{"compound": "amorphous Ti58Ta42 oxynitride with 40% N", "method": "ML-DFT (r2SCAN)", "remark": "a learned potential made the glass", "energy of formation (E_form) [eV atom⁻¹]": -2.0}
{"compound": "non-crystalline Ga₁₈Ge₈Sb₁₉Se₅₅", "method": "ML-r2SCAN+D3", "remark": "a learned potential made the glass", "energy of formation (E_form) [eV atom⁻¹]": -0.3}
{"compound": "non-crystalline GeMgTiYOxNy (Ge:Mg:Ti:Y = 72:19:5:4, O:N = 72:28)", "method": "ML-DFT (r2SCAN)", "remark": "a learned potential made the glass", "energy of formation (E_form) [eV atom⁻¹]": -1.9}
{"compound": "non-crystalline Al₀.₆₁La₀.₂₇Sr₀.₀₈Si₀.₀₄O₁.₄₈", "method": "ML-DFT (r2SCAN)", "remark": "a learned potential made the glass", "energy of formation (E_form) [eV atom⁻¹]": -3.3}
{"compound": "non-crystalline Si₀.₅₂La₀.₃₆Al₀.₁₂O₁.₇₆", "method": "ML-DFT (r2SCAN)", "remark": "a learned potential made the glass", "energy of formation (E_form) [eV atom⁻¹]": -3.3}
{"compound": "non-crystalline Ta₀.₄₅La₀.₃₇Si₀.₁₈O₂.₀₄", "method": "ML-DFT (r2SCAN)", "remark": "a learned potential made the glass", "energy of formation (E_form) [eV atom⁻¹]": -3.3}
{"compound": "amorphous Ta42Si36Sc13Ti9 oxide", "method": "ML-DFT (r2SCAN)", "remark": "a learned potential made the glass", "energy of formation (E_form) [eV atom⁻¹]": -3.0}
{"compound": "non-crystalline SiScOxNy (Si:Sc = 80:20, O:N = 78:22)", "method": "ML-DFT (r2SCAN)", "remark": "a learned potential made the glass", "energy of formation (E_form) [eV atom⁻¹]": -2.6}
{"compound": "non-crystalline SiScOxNy (Si:Sc = 71:29, O:N = 60:40)", "method": "ML-DFT (r2SCAN)", "remark": "a learned potential made the glass", "energy of formation (E_form) [eV atom⁻¹]": -2.3}
{"compound": "non-crystalline SiAlTaOxNy (Si:Al:Ta = 58:32:10, O:N = 70:30)", "method": "ML-DFT (r2SCAN)", "remark": "a learned potential made the glass", "energy of formation (E_form) [eV atom⁻¹]": -2.3}
{"compound": "amorphous Si₂₄.₅Y₄.₈Ti₃.₁Al₂.₁O₆₅.₅", "method": "ML-DFT (r2SCAN)", "remark": "a learned potential made the glass", "energy of formation (E_form) [eV atom⁻¹]": -3.1}
{"compound": "amorphous Si48Al34Ta18 oxide", "method": "ML-DFT (r2SCAN)", "remark": "a learned potential made the glass", "energy of formation (E_form) [eV atom⁻¹]": -3.0}
{"compound": "non-crystalline As₁₆Ga₁₇Ge₁₀S₂₃Te₃₄", "method": "ML-r2SCAN+D3", "remark": "a learned potential made the glass", "energy of formation (E_form) [eV atom⁻¹]": -0.2}
{"compound": "amorphous Sc64Si24Al7Ti5 oxide", "method": "ML-DFT (r2SCAN)", "remark": "a learned potential made the glass", "energy of formation (E_form) [eV atom⁻¹]": -3.4}
{"compound": "non-crystalline MgSiYOxNy (Mg:Si:Y = 42:34:24, O:N = 75:25)", "method": "ML-DFT (r2SCAN)", "remark": "a learned potential made the glass", "energy of formation (E_form) [eV atom⁻¹]": -2.6}
{"compound": "amorphous Si87Sr13 oxynitride with 35% N", "method": "ML-DFT (r2SCAN)", "remark": "a learned potential made the glass", "energy of formation (E_form) [eV atom⁻¹]": -2.2}
{"compound": "non-crystalline Bi₇Se₇₉Si₁₄", "method": "ML-r2SCAN+D3", "remark": "a learned potential made the glass", "energy of formation (E_form) [eV atom⁻¹]": -0.2}
{"compound": "non-crystalline Si₀.₇₇Mg₀.₁₂Al₀.₀₆La₀.₀₅O₁.₈₂₅", "method": "ML-DFT (r2SCAN)", "remark": "a learned potential made the glass", "energy of formation (E_form) [eV atom⁻¹]": -3.0}
{"compound": "amorphous Mg58Al23Ta10Si9 oxide", "method": "ML-DFT (r2SCAN)", "remark": "a learned potential made the glass", "energy of formation (E_form) [eV atom⁻¹]": -3.0}
{"compound": "glassy 87SiO2–9.6Ta2O5–3.4Y2O3 (mol%)", "method": "ML-DFT (r2SCAN)", "remark": "a learned potential made the glass", "energy of formation (E_form) [eV atom⁻¹]": -3.0}
{"compound": "non-crystalline Al₀.₅₁La₀.₃₂Y₀.₁₇O₁.₅", "method": "ML-DFT (r2SCAN)", "remark": "a learned potential made the glass", "energy of formation (E_form) [eV atom⁻¹]": -3.4}
{"compound": "non-crystalline Al₀.₄₅Ta₀.₄₂Si₀.₁₃O₁.₉₈₅", "method": "ML-DFT (r2SCAN)", "remark": "a learned potential made the glass", "energy of formation (E_form) [eV atom⁻¹]": -3.0}
{"compound": "non-crystalline As₇S₈₁Sb₉Si₃", "method": "ML-r2SCAN+D3", "remark": "a learned potential made the glass", "energy of formation (E_form) [eV atom⁻¹]": -0.1}
{"compound": "amorphous Si88Y12 oxynitride with 9% N", "method": "ML-DFT (r2SCAN)", "remark": "a learned potential made the glass", "energy of formation (E_form) [eV atom⁻¹]": -2.8}
{"compound": "non-crystalline Al₀.₄₆Ta₀.₃₂Si₀.₂₂O₁.₉₃", "method": "ML-DFT (r2SCAN)", "remark": "a learned potential made the glass", "energy of formation (E_form) [eV atom⁻¹]": -3.0}
{"compound": "amorphous S91Al9 oxynitride with 21% N", "method": "ML-DFT (r2SCAN)", "remark": "a learned potential made the glass", "energy of formation (E_form) [eV atom⁻¹]": -1.8}
{"compound": "non-crystalline As₄₀Ge₆Se₃₅Si₁₉", "method": "ML-r2SCAN+D3", "remark": "a learned potential made the glass", "energy of formation (E_form) [eV atom⁻¹]": -0.1}
{"compound": "non-crystalline Ge₅₀Se₁₆Si₆Te₂₈", "method": "ML-r2SCAN+D3", "remark": "a learned potential made the glass", "energy of formation (E_form) [eV atom⁻¹]": 0.0}
{"compound": "non-crystalline Si₀.₅₁Sc₀.₃₇Mg₀.₁₂O₁.₆₉₅", "method": "ML-DFT (r2SCAN)", "remark": "a learned potential made the glass", "energy of formation (E_form) [eV atom⁻¹]": -3.2}
{"compound": "amorphous Si60Al40 oxynitride with 39% N", "method": "ML-DFT (r2SCAN)", "remark": "a learned potential made the glass", "energy of formation (E_form) [eV atom⁻¹]": -2.2}
{"compound": "non-crystalline Ge₄₂Se₄₄Te₁₄", "method": "ML-r2SCAN+D3", "remark": "a learned potential made the glass", "energy of formation (E_form) [eV atom⁻¹]": -0.1}
{"compound": "non-crystalline SiAlYTiOxNy (Si:Al:Y:Ti = 50:33:11:6, O:N = 72:28)", "method": "ML-DFT (r2SCAN)", "remark": "a learned potential made the glass", "energy of formation (E_form) [eV atom⁻¹]": -2.5}